ML estimates for real and hypothetical materials (not calculations):

With ML-r2SCAN+rVV10, we obtain for the (10-10) surface of La6NiTe2 (P-62m) an E_surf of 0.82 J/m2. With ML-r2SCAN meta-GGA, we obtain for triclinic intermetallic V6Ga2Al(010) surface (P-1) an E_surf of 2.06 J/m2. Calculations on tetragonal GdKP2Ru3Sb(001) surface (P4/nmm) with ML-r2SCAN meta-GGA yield an E_surf of 0.19 J/m2. Calculations on rhombohedral AsC3Sb5(0001) surface (R-3m) with ML-r2SCAN+rVV10 yield an E_surf of 0.17 J/m2. Calculations on tetragonal intermetallic BaMg2PdZn(103) surface (P4/mmm) with ML-r2SCAN meta-GGA yield an E_surf of 0.76 J/m2. With ML-r2SCAN+rVV10, we obtain for triclinic indium aluminum gallium arsenide In4Al15GaAs20(10-3) surface (P1) an E_surf of 0.90 J/m2. With ML-r2SCAN meta-GGA, we obtain for the (11-23) surface of SrAl2O(BO3)2 (R-3c) an E_surf of 0.95 J/m2. With ML-r2SCAN meta-GGA, we obtain for orthorhombic Ir3O12SeSr4(001) surface (Cmcm) an E_surf of 0.79 J/m2.